Estimates for ideal, clean interfaces

Calculations on ScB2(11-20) grown on hexagonal GaN(11-20) with ML-r²SCAN+rVV10 (remark: this method failed a lab check: work of separation) yield an ideal work of separation of 3.01 J m-2.
With ML-r²SCAN+rVV10, we obtain for ThGe(100) grown on Cu2CdSiTe4(001) (remark: this method failed a lab check: work of separation) an ideal work of separation of 1.22 J m-2.
Calculations on Fm-3m Ir(110) on Cmcm ZrTe5(021) with ML-r²SCAN+rVV10 yield an ideal work of separation of 2.53 J m-2.
With ML-r²SCAN+rVV10, we obtain for CdZnTe2(100) [zincblende (110)] grown on Rb2S(110) an ideal work of separation of 0.52 J m-2.